Estimates for ideal, clean interfaces

| Crystal | Theory | Remark | Result |
|---|---|---|---|
| film of Cu(110) (Fm-3m) on YSi(010) (Cmcm) | estimated r²SCAN+rVV10 | - | work of separation per unit area 2.57 J/m² |
| film of Ti5Si3(0001) (P6_3/mcm) on ZnS(10-10) (P6_3mc) [4H polytype] | estimated r²SCAN+rVV10 | this method failed a lab check: work of separation | work of separation per unit area 1.78 J/m² |
| film of BaAu2P4(001) (Fddd) on Cu3TaSe4(110) (P-43m) | estimated r²SCAN+rVV10 | - | work of separation per unit area 0.91 J/m² |
| film of HoTe(100) (Fm-3m) on Y2Si2O7(110) (C2/m) | estimated r²SCAN+rVV10 | this method failed a lab check: work of separation | work of separation per unit area 0.84 J/m² |
| P6/mmm VB2(10-12) on P4/mmm TaRu(110) | estimated r²SCAN+rVV10 | - | work of separation per unit area 4.96 J/m² |
| interface between Ir(111) and TiO2-terminated BaTiO3(001) | estimated r²SCAN+rVV10 | this method failed a lab check: a work of adhesion's change between two substrates | interface separation energy 1.71 J/m² |
| film of NiSi(001) (Pnma) on NaTlO2(10-14) (R-3m) | estimated r²SCAN+rVV10 | this method failed a lab check: work of separation | work of separation per unit area 2.51 J/m² |
| film of W(110) (Im-3m) on CuBS2(101) (I-42d) | estimated r²SCAN+rVV10 | this method failed a lab check: work of separation | work of separation per unit area 2.85 J/m² |
| film of NiMnSb(110) (F-43m) on CaMg2Bi2(0001) (P-3m1) | estimated r²SCAN+rVV10 | this method failed a lab check: work of separation | work of separation per unit area 1.14 J/m² |
| film of InSe(0001) (R3m) on K2PdCl4(100) (P4/mmm) | estimated r²SCAN+rVV10 | - | work of separation per unit area 0.14 J/m² |
| film of Nb3B2(111) (P4/mbm) on La2O3(0001) (P-3m1) | estimated r²SCAN+rVV10 | this method failed a lab check: work of separation | work of separation per unit area 1.84 J/m² |
| Pm-3n Nb3Ge(100) on Pnma SrCO3(101) | estimated r²SCAN+rVV10 | this method failed a lab check: work of separation | work of separation per unit area 1.36 J/m² |
| film of MoB(001) (I4_1/amd) on BaCu2Se2(001) (Pnma) | estimated r²SCAN+rVV10 | this method failed a lab check: work of separation | work of separation per unit area 2.18 J/m² |
| film of Pb2O3(10-1) (P2_1/c) on GeO2(100) (P4_2/mnm) | estimated r²SCAN+rVV10 | - | work of separation per unit area 0.98 J/m² |
| film of CaSnO3(010) (Pnma) on La2O2Te(102) (I4/mmm) | estimated r²SCAN+rVV10 | - | work of separation per unit area 1.69 J/m² |
| In(101) on MoSi2(001) (molybdenum disilicide structure) | estimated r²SCAN+rVV10 | this method has passed no lab check, and failed one on pairs that react | interface separation energy 1.65 J/m² |
| film of Pt2B(10-10) (P6_3/mmc) on NaBr(100) (Fm-3m) | estimated r²SCAN+rVV10 | this method failed a lab check: work of separation | work of separation per unit area 0.39 J/m² |
| interface between Pt(001) and anatase-type TiO2(101) | estimated r²SCAN+rVV10 | this method failed a lab check: a work of adhesion's change between two substrates | interface separation energy 0.92 J/m² |
| P21/c Co2Al9(001) on Pa-3 PdAs2(100) | estimated r²SCAN+rVV10 | - | work of separation per unit area 2.38 J/m² |
| Fd-3m LaNi2(111) on R-3m Bi(01-15) | estimated r²SCAN+rVV10 | - | work of separation per unit area 1.68 J/m² |
| film of Pd3Te2(021) (Cmcm) on Au(100) (Fm-3m) | estimated r²SCAN+rVV10 | - | work of separation per unit area 1.99 J/m² |
| interface between Os(0001) and diamond-type C(111) | estimated r²SCAN+rVV10 | this method failed its lab check | interface separation energy 2.68 J/m² |
| V(110) on PtSi(111) (MnP structure) | estimated r²SCAN+rVV10 | this method has passed no lab check, and failed one on pairs that react | interface separation energy 4.25 J/m² |
| film of IrSi(010) (Pnma) on Co2MnGa(110) (Fm-3m) | estimated r²SCAN+rVV10 | - | work of separation per unit area 3.95 J/m² |